Estimates, from a fitted model

Columns: ML-estimated electron effective mass [m₀]; ML-estimated band gap [electron volts]; ML-estimated highest optical mode frequency [cm⁻¹]; ML-estimated Young's modulus [GPa]; ML-estimated high-frequency dielectric constant
Cd2Si: 0.155 0.51 210 83 17.5
Ca9Ge3N8: 0.86 1.42 690 126 6.1